Machine-learning estimates, not calculations

The Nb_Sc–V_O pair in cubic scandium sesquioxide (space group Ia3̄) was studied in ML-predicted hybrid DFT (HSE06), where its association energy (isolated defects minus complex) for Nb_Sc[0] + V_O[0] ⇌ (Nb_Sc-V_O)[0] equals 0.67 eV.